Q: What does ML-r2SCAN on a learned potential's paths give for boron vacancy (v_B) diffusion in orthorhombic Y2Zr3B5 (space group Cmcm, no. 63) (path: the easiest)?
A: The migration barrier is 1.97 eV.

Q: What does ML-r2SCAN+U on a learned potential's paths give for magnesium vacancy (v_Mg) diffusion in tetragonal Mg7CaS8 (space group P4/mmm, no. 123) (ion charge: 2, path: the easiest)?
A: The migration barrier is 1.19 eV.

Task: estimate the ML-r2SCAN on a learned potential's paths result for carbon vacancy (v_C) diffusion in hexagonal Ta2Cr2InCN (space group P6_3/mmc, no. 194) (path: the easiest).
Answer: migration barrier 3.06 eV

Q: What does ML-r2SCAN+rVV10 on a learned potential's paths give for chlorine vacancy (v_Cl) diffusion in hexagonal Eu4OCl6 (space group P6_3mc, no. 186) (ion charge: -1, path: the easiest)?
A: The migration barrier is 0.55 eV.

Q: What does ML-r2SCAN on a learned potential's paths give for F migration by the vacancy mechanism in KSr4Ag3F12 (space group P21/m) (charge: -1, path: the easiest)?
A: The migration barrier is 0.29 eV.

Q: What does ML-r2SCAN on a learned potential's paths give for cesium vacancy (v_Cs) diffusion in orthorhombic CsTlCaO3 (space group Cmcm, no. 63) (ion charge: 2, path: the easiest)?
A: The migration barrier is 0.69 eV.

Q: What does ML-r2SCAN on a learned potential's paths give for magnesium diffusing interstitially in tetragonal MgB2SnN4 (space group I-42m, no. 121) (ion charge: 2, path: the easiest)?
A: The migration barrier is 1.32 eV.

Q: What does ML-r2SCAN on a learned potential's paths give for silicon diffusing interstitially in rhombohedral Y3CoSi5 (space group R32, no. 155) (path: the easiest)?
A: The migration barrier is 0.73 eV.

Task: estimate the ML-HSE06 on a learned potential's paths result for S migration by the vacancy mechanism in CaS (space group Fm-3m) (charge: -2, path: the easiest).
Answer: migration barrier 2.05 eV

Q: What does ML-HSE06 on a learned potential's paths give for Mg migration by the vacancy mechanism in MgSc2(TeO3)4 (space group P-1) (charge: 2, path: the easiest)?
A: The migration barrier is 1.71 eV.

Task: estimate the ML-r2SCAN+rVV10 on a learned potential's paths result for Se migration by the interstitial mechanism in SiPSe (space group P21/c) (path: the easiest).
Answer: migration barrier 0.56 eV

Q: What does ML-HSE06 on a learned potential's paths give for strontium vacancy (v_Sr) diffusion in rhombohedral SrNi(SO4)2 (space group R-3, no. 148) (ion charge: 2, path: the easiest)?
A: The migration barrier is 3.18 eV.

Task: estimate the ML-r2SCAN on a learned potential's paths result for H migration by the vacancy mechanism in U3O8(OH)2 (space group P-1) (charge: 1, path: the easiest).
Answer: migration barrier 1.24 eV

Q: What does ML-r2SCAN on a learned potential's paths give for gadolinium vacancy (v_Gd) diffusion in monoclinic KGd2NbO6 (space group C2/m, no. 12) (ion charge: 2, path: the easiest)?
A: The migration barrier is 2.47 eV.

Q: What does ML-r2SCAN+U on a learned potential's paths give for Bi migration by the vacancy mechanism in BiFeO3 (space group Imm2) (charge: 2, path: the easiest)?
A: The migration barrier is 2.30 eV.

Q: What does ML-r2SCAN on a learned potential's paths give for indium vacancy (v_In) diffusion in orthorhombic Y7In2Te2 (space group Imm2, no. 44) (path: the easiest)?
A: The migration barrier is 2.13 eV.

Q: What does ML-r2SCAN on a learned potential's paths give for sodium vacancy (v_Na) diffusion in cubic Na3NbO4 (space group I-43m, no. 217) (ion charge: 1, path: the easiest)?
A: The migration barrier is 0.48 eV.

Q: What does ML-r2SCAN on a learned potential's paths give for Mg migration by the vacancy mechanism in Mg2Ti3O8 (space group P4332) (charge: 2, path: the easiest)?
A: The migration barrier is 0.95 eV.

Q: What does ML-r2SCAN+rVV10 on a learned potential's paths give for sulfur diffusing interstitially in cubic ordered BeTe0.875S0.125 (space group F-43m, no. 216) (path: the easiest)?
A: The migration barrier is 0.74 eV.

Task: estimate the ML-HSE06 on a learned potential's paths result for strontium diffusing interstitially in orthorhombic Sr2ZnBi2 (space group Pbcm, no. 57) (ion charge: 3, path: the easiest).
Answer: migration barrier 0.59 eV

Q: What does ML-r2SCAN on a learned potential's paths give for oxygen vacancy (v_O) diffusion in trigonal Co2TeO6 (space group P321, no. 150) (ion charge: -2, path: the easiest)?
A: The migration barrier is 1.49 eV.

Task: estimate the ML-HSE06 on a learned potential's paths result for Ba migration by the interstitial mechanism in Ba2Hg(BO3)2 (space group C2/c) (charge: 2, path: the easiest).
Answer: migration barrier 0.43 eV

Q: What does ML-r2SCAN+U on a learned potential's paths give for potassium vacancy (v_K) diffusion in tetragonal KCuAsO4 (space group I-4, no. 82) (ion charge: 2, path: the easiest)?
A: The migration barrier is 0.80 eV.

Q: What does ML-r2SCAN on a learned potential's paths give for barium diffusing interstitially in tetragonal ordered BaHf0.75Ti0.25O3 (space group I4mm, no. 107) (ion charge: 2, path: the easiest)?
A: The migration barrier is 0.12 eV.

Q: What does ML-r2SCAN+rVV10 on a learned potential's paths give for aluminum vacancy (v_Al) diffusion in cubic ordered AlSb0.75As0.25 (space group P-43m, no. 215) (ion charge: 3, path: the easiest)?
A: The migration barrier is 1.63 eV.

Q: What does ML-HSE06 on a learned potential's paths give for Ra migration by the vacancy mechanism in Ra2TiO4 (space group P21/c) (charge: 2, path: the easiest)?
A: The migration barrier is 1.49 eV.

Task: estimate the ML-HSE06 on a learned potential's paths result for antimony diffusing interstitially in rhombohedral GeSb2Te4 (space group R3m, no. 160) (ion charge: 1, path: the easiest).
Answer: migration barrier 0.63 eV

Q: What does ML-r2SCAN on a learned potential's paths give for yttrium vacancy (v_Y) diffusion in monoclinic YAs3O9 (space group P2_1/m, no. 11) (ion charge: 3, path: the easiest)?
A: The migration barrier is 2.77 eV.

Q: What does ML-r2SCAN+U on a learned potential's paths give for carbon vacancy (v_C) diffusion in monoclinic CaMg(CO3)2 (space group Cc, no. 9) (ion charge: 2, path: the easiest)?
A: The migration barrier is 1.39 eV.

Task: estimate the ML-r2SCAN+rVV10 on a learned potential's paths result for lead vacancy (v_Pb) diffusion in tetragonal PbO (space group P4/nmm, no. 129) (ion charge: 2, path: the easiest).
Answer: migration barrier 1.07 eV

Task: estimate the ML-r2SCAN on a learned potential's paths result for yttrium vacancy (v_Y) diffusion in monoclinic Y2GeO5 (space group P2_1/c, no. 14) (ion charge: 3, path: the easiest).
Answer: migration barrier 2.11 eV

Q: What does ML-HSE06 on a learned potential's paths give for Mo migration by the interstitial mechanism in Mo2O(PO4)2 (space group Pnma) (charge: 3, path: the easiest)?
A: The migration barrier is 1.56 eV.